Surrogate-model predictions

At the ML-predicted r²SCAN+rVV10 level, Pm-3m TmTl(110) on Ibam SiSe2(110) (remark: this method failed a lab check: work of separation) shows a work of separation of 1.01 J/m². According to ML-predicted r²SCAN+rVV10, RbAlF4(001) grown on Li2Se(111) has a work of separation of 0.18 J/m². According to ML-predicted r²SCAN+rVV10, a Zn(0001) coating on ZnAl2O4(001) (spinel type) (remark: this method failed a lab check: a work of adhesion's change between two substrates) has a work of separation of 0.48 J/m². According to ML-predicted r²SCAN+rVV10, V2GaC(0001) grown on cubic ZnS(111)B (remark: this method failed a lab check: work of separation) has a work of separation of 3 J/m². At the ML-predicted r²SCAN+rVV10 level, SiTe2(0001) grown on Ti2O(01-11) shows a work of separation of 2.07 J/m². According to ML-predicted r²SCAN+rVV10, I4/mmm ZrH2(112) on P63/mmc Sr(10-11) has a work of separation of 1.32 J/m². According to ML-predicted r²SCAN+rVV10, MgB9N(0001) grown on Si2N2O(100) has a work of separation of 2.67 J/m². At the ML-predicted r²SCAN+rVV10 level, YPt3(110) grown on Li3NbO4(110) (remark: this method failed a lab check: work of separation) shows a work of separation of 1.26 J/m². According to ML-predicted r²SCAN+rVV10, HfRu(100) grown on HfW2(110) has a work of separation of 5.58 J/m². According to ML-predicted r²SCAN+rVV10, CdF2(111) grown on ThO2(111) has a work of separation of 1.94 J/m². At the ML-predicted r²SCAN+rVV10 level, Mo(111) grown on Nb2GaC(0001) shows a work of separation of 4.42 J/m². According to ML-predicted r²SCAN+rVV10, FeSn(10-10) grown on LaB6(111) has a work of separation of 1.59 J/m². At the ML-predicted r²SCAN+rVV10 level, Sc2Te3(001) grown on NaYS2(10-14) shows a work of separation of 0.48 J/m². At the ML-predicted r²SCAN+rVV10 level, LaNi2(100) grown on Cu(111) shows a work of separation of 2.91 J/m². At the ML-predicted r²SCAN+rVV10 level, a CoAl(110) coating on Zr-terminated SrZrO3(010) (orthorhombic perovskite type) (remark: this method failed a lab check: a work of adhesion's change between two substrates) shows a work of separation of 1.32 J/m². At the ML-predicted r²SCAN+rVV10 level, Ir3Si(001) grown on GeAsSe(001) (remark: this method failed a lab check: work of separation) shows a work of separation of 2.07 J/m². At the ML-predicted r²SCAN+rVV10 level, Nb5Si3(110) grown on Ir(110) shows a work of separation of 5.73 J/m². At the ML-predicted r²SCAN+rVV10 level, Hf3AlN(001) grown on MgH2(110) (remark: this method failed a lab check: work of separation) shows a work of separation of 1.97 J/m². At the ML-predicted r²SCAN+rVV10 level, an Ir(001) coating on Ti-terminated Ti5Si3(10−11) (Mn5Si3 type) (remark: this method has passed no lab check, and failed one on pairs that react) shows a work of separation of 6.02 J/m². According to ML-predicted r²SCAN+rVV10, V6Si5(110) grown on Li(111) has a work of separation of 2.14 J/m². At the ML-predicted r²SCAN+rVV10 level, Au(111) grown on BaCl2(001) (remark: this method failed a lab check: work of separation) shows a work of separation of 0.5 J/m². According to ML-predicted r²SCAN+rVV10, ZrGe(110) grown on SiGe(110) (remark: this method failed a lab check: work of separation) has a work of separation of 2.12 J/m². According to ML-predicted r²SCAN+rVV10, Pd(001) on Al2O3(100) (β-gallia structure) (remark: this method failed a lab check: a work of adhesion's change between two substrates) has a work of separation of 0.82 J/m². According to ML-predicted r²SCAN+rVV10, an Ir(001) coating on AlN(11−20) (wurtzite type) (remark: this method failed its lab check) has a work of separation of 3.13 J/m². At the ML-predicted r²SCAN+rVV10 level, P63/mcm Mn5Ge3(10-10) on R-3m MoB2(01-12) shows a work of separation of 2.98 J/m². According to ML-predicted r²SCAN+rVV10, Nb(111) grown on TaN(10-10) (P-6m2) has a work of separation of 3.15 J/m². According to ML-predicted r²SCAN+rVV10, R-3m CuAlO2(01-12) on P63/mmc InGaO3(11-20) has a work of separation of 1.21 J/m². At the ML-predicted r²SCAN+rVV10 level, Ho(0001) grown on WC(11-20) shows a work of separation of 3.92 J/m². According to ML-predicted r²SCAN+rVV10, TiAl(101) grown on SiO2(101) (P4_12_12) (remark: this method failed a lab check: work of separation) has a work of separation of 2.71 J/m². At the ML-predicted r²SCAN+rVV10 level, monoclinic MoTe2(001) grown on LaMg3(100) shows a work of separation of 1.4 J/m². According to ML-predicted r²SCAN+rVV10, SrSn2As2(0001) grown on CaTiSiO5(100) (remark: this method failed a lab check: work of separation) has a work of separation of 0.39 J/m². According to ML-predicted r²SCAN+rVV10, P4/mmm NbIr(101) on Fd-3m YNi2(111) has a work of separation of 3.65 J/m².